Predictions of a model fitted to DFT for materials that may not exist (not calculations)

trigonal Al₃GaO₁₂U₂ [P3̄1m, #162], temperature: 300
functional: ML-r2SCAN
lattice contribution to the thermal conductivity at room temperature (directional average, single isotope per element, r2SCAN + BTE): 9 W m-1 K-1

tetragonal AmCr₂NaO₈ [I4̄m2, #119]
functional: ML-r2SCAN+U
static dielectric constant ε_0: 11

tetragonal As₈Co₄Fe₄Li₇ [P4/mmm, #123]
functional: ML-r2SCAN
heat of formation: -0.4 eV atom⁻¹

amorphous Ga75Ho17Al8 oxide
functional: an ML model of a learned potential
density (d): 4.7 g/cm^3